Surrogate-model predictions

1. wurtzite BeO, interstitial Zr atoms, q = +4: ML-predicted r2SCAN migration energy 2.63 eV